# Machine-learning estimates (not simulated directly)

Compound	Space group	Method	m*_DOS (electrons) [m_0]
SrH2V2O7	C2/c	ML-r2SCAN meta-GGA	10.5
Mn(NH3)2Br2	C2/m	ML-r2SCAN+U+rVV10	0.72
strontium hydroxide bromide	C2/m	ML-r2SCAN+rVV10	0.38
Hg₃V₂O₈	P-1	ML-r2SCAN meta-GGA	1.33
Rb₂FrTaS₄	Fddd	ML-r2SCAN+rVV10	1.64
Ti₂Tl₃OF₇	Immm	ML-r2SCAN+U	4.1
Ru10H10Cd2N4O10	P21/c	ML-r2SCAN+rVV10	6.5
SrCd₁₁Zn₄S₁₆	I-42m	ML-r2SCAN meta-GGA	0.182
Rb₂BaUTe₄	P2/m	ML-r2SCAN+rVV10	4.3
AcSe₂F	C2/m	ML-r2SCAN meta-GGA	0.84
Ge₈H₁₀F₂	C2/c	ML-r2SCAN+rVV10	1.04
CaSrF₄	P4/mmm	ML-r2SCAN meta-GGA	0.57
HGaCl₃	P2₁/m	ML-r2SCAN+rVV10	2.27
α-hafnium nitride bromide	-	ML-r2SCAN+rVV10	1.29
Cs₂CaHfIBr₇	Pmc2₁	ML-r2SCAN+rVV10	4.0
Ba₃Ni₂Al₂F₁₆	P2₁	ML-r2SCAN meta-GGA	23.9
CsCl₂F₇	P-1	ML-r2SCAN meta-GGA	7.8
AgMgAlF₆	P-31c	ML-r2SCAN meta-GGA	0.58
HgPCl₂F₆	C2	ML-r2SCAN+rVV10	3.8
BaVAs₂S₈	P2₁/c	ML-r2SCAN+U	7.2
aluminium trichloride	Cmcm	ML-r2SCAN+rVV10	1.13
Cs₄Ba₈Cd₃O₂F₂₂	P6₃mc	ML-r2SCAN meta-GGA	0.61
BaAuMoO₆	P-31c	ML-r2SCAN meta-GGA	7.9
AgCuHgHfS₄	I-4	ML-r2SCAN meta-GGA	0.221